Estimates, from a fitted model

# ML-estimated mean atomic volume [Å³]; ML-estimated bulk modulus K [GPa]
C22H26MnBr0.04N3.96O6: 9.76, 15
In2Sb2H16C4N2O7: 11.04, 17
Au2Na2S3: 22.1, 28
CuPO: 14.07, 70
ErInIr [P-62m, no. 189]: 20.6, 120
C14H8N2O0.05Se2.95: 12.37, 11
Au2Cr2Gd6O16Si: 12.76, 160
Cl3Nb7O28Sr12: 16.38, 79